# Learned estimates of DFT results for possibly hypothetical materials (not calculations)

| Formula | Symmetry | System | Method | γ_surf [J m-2] |
|---|---|---|---|---|
| tetragonal Ta₅Si₄ (100) surface | I4/m | - | ML-r²SCAN | 2.09 |
| triclinic CuNiS₂ (011̄) surface | P1̄ | - | ML-r²SCAN | 0.51 |
| hexagonal Y₂GeO (112̄0) surface | P6̄m2 | - | ML-r²SCAN | 0.96 |
| monoclinic Mg₅Rh₂ (201) surface | C2/c | - | ML-r²SCAN | 1.12 |
| monoclinic Tm₃FeO₆ (100) surface | P2₁/c | - | ML-r²SCAN | 1.42 |
| tetragonal CaLaFeO₄ (001) surface | I4mm | - | ML-r²SCAN | 1.01 |
| monoclinic BiGeS₄ (100) surface | C2/c | - | ML-r²SCAN+rVV10 | 0.21 |
| tetragonal SrRu₂As₂ (001) surface | I4/mmm | - | ML-r²SCAN | 0.70 |
| orthorhombic LaPt₅Ge₂ (015) surface | Immm | - | ML-r²SCAN | 1.17 |
| hexagonal Nb₄SiC₃ (101̄1) surface | P6₃/mmc | - | ML-r²SCAN+rVV10 | 2.49 |
| MgTiV(PO4)3 | Cc | (11-1) surface | ML-r²SCAN+U | 0.90 |
| monoclinic CdHPTeO₆ (001) surface | P2₁ | - | ML-r²SCAN+rVV10 | 0.45 |